Throughout this document, values are a machine-learned model's estimates of what the named functional would produce, not calculations or measurements. Some random noise has been added.

For the (P_Hf–Sc_Zr) defect complex in monoclinic ordered Hf₀.₅Zr₀.₅O₂ (Pc, monoclinic, an ordered alloy), surrogate hybrid DFT (HSE06) gives the binding energy Eb (neutral pair from neutral constituents, isolated defects minus complex) as 4.73 eV.
The table lists the surrogate DFT (r2SCAN) bulk-to-interface transfer energy (dopant energy at the best interface site minus that in the semiconductor) for an interface between Hf$_3$Si$_2$ and Si (100) containing a single Ga atom replacing Si (remark: an idealized interface) as about -1.19 eV.
Q: What is the surrogate hybrid DFT (HSE06) complex binding energy (neutral pair from neutral constituents, positive = bound) for the Sb-Nb pair (Sb_{As}–Nbᵢ) in zincblende boron monoarsenide? A: about 0.4 eV.
With exchange and correlation described by surrogate hybrid DFT (HSE06), the pair binding energy (neutral charge states, negative if unbound) for the first-neighbour pair formed by one C atom in place of a host Mo atom and the Al-on-Te substitution in MoTe$_2$ monolayer is 2.1 eV.
In surrogate hybrid DFT (HSE06), the binding energy (energy cost of separating the pair) for neutral defects associated with Zr on Ge's site next to interstitial Zn in diamond-cubic Ge (Fd-3m) is 3.2 eV.
In this work, the energy of segregation (dopant at the optimal interface site minus dopant in the semiconductor) for a single B atom replacing Si at the boundary between Si (111) and a film of PtSn (remark: an idealized interface) at the surrogate DFT (r2SCAN) level is -0.4 eV.
Surrogate DFT (r2SCAN) | the PtGe/Si (111) interface with an interstitial Zn atom (remark: an idealized interface) | interface segregation energy (referenced to the dopant inside the semiconductor, negative if the best interface site attracts it) | -1.3 eV
With exchange and correlation described by surrogate DFT (r2SCAN), the dopant segregation energy (positive if the dopant prefers the semiconductor interior to every interface site) for an extra Mn atom between lattice sites sitting between the BaGe$_6$ film and the Si (110) surface (remark: an idealized interface) is about -0.6 eV.
With the surrogate DFT (r2SCAN) functional, the relaxed work of separation (impurity left on the energetically preferred surface) for the interface between CuZn (110) and WSi$_2$ (001) (molybdenum disilicide structure) containing a sheet density of 8.1e14 N atoms per cm² (remark: not checked against measurements) works out to 1.40 J/m2.
